Surrogate-model predictions

Within surrogate r²SCAN+rVV10, Os (0001)/MgAl2O4 (001) (spinel structure) (remark: this method failed a lab check: a work of adhesion's change between two substrates) is found to have an interfacial work of separation of 0.9 J/m².
Within surrogate r²SCAN+rVV10, Pm-3m HfIr3(111) on Fm-3m Pd(111) is found to have an interfacial work of separation of 4.95 J/m².
Pnma PtSi(011) on P63/mmc ScAl3C3(0001) was studied in surrogate r²SCAN+rVV10 (remark: this method failed a lab check: work of separation), where its interfacial work of separation equals 3.66 J/m².
cubic Mg3P2 (110) covered by monoclinic Ta2Se3 (10-1) was studied in surrogate r²SCAN+rVV10 (remark: this method failed a lab check: work of separation), where its interfacial work of separation equals 0.46 J/m².
cubic CuI (111)A covered by hexagonal V2AlC (0001) was studied in surrogate r²SCAN+rVV10 (remark: this method failed a lab check: work of separation), where its interfacial work of separation equals 1.61 J/m².
tetragonal VNi3 (112) covered by hexagonal YCu5 (11-21) was studied in surrogate r²SCAN+rVV10, where its interfacial work of separation equals 3.86 J/m².
Within surrogate r²SCAN+rVV10, cubic YPt3 (110) covered by cubic Pd3Sn (110) is found to have an interfacial work of separation of 4.16 J/m².
Within surrogate r²SCAN+rVV10, Fm-3m YSb(100) on Fm-3m LuS(100) is found to have an interfacial work of separation of 0.78 J/m².
cubic SrN2O6 (111) covered by cubic CuAu3 (111) was studied in surrogate r²SCAN+rVV10 (remark: this method failed a lab check: work of separation), where its interfacial work of separation equals 0.33 J/m².
Within surrogate r²SCAN+rVV10, tetragonal Ta4N5 (100) covered by cubic Fe (110) is found to have an interfacial work of separation of 2.96 J/m².
Within surrogate r²SCAN+rVV10, R-3c Ni3C(01-12) on Pnma PbBr2(100) (remark: this method failed a lab check: work of separation) is found to have an interfacial work of separation of 1.11 J/m².
Within surrogate r²SCAN+rVV10, cubic AlSb (110) covered by orthorhombic InOF (101) is found to have an interfacial work of separation of 1.52 J/m².